Al0.0625Ga0.9375As0.3125P0.6875/GaP0.3125Sb0.6875 on AlAs(001) by ML-HSE06 with spin–orbit coupling (remark: this method failed a lab check) → conduction-band offset (GaP0.3125Sb0.6875 minus Al0.0625Ga0.9375As0.3125P0.6875) 0.07 eV
Cu host with Bi solute at T = 450 K by ML-DFT (r2SCAN) → GB segregation free energy -1.05 eV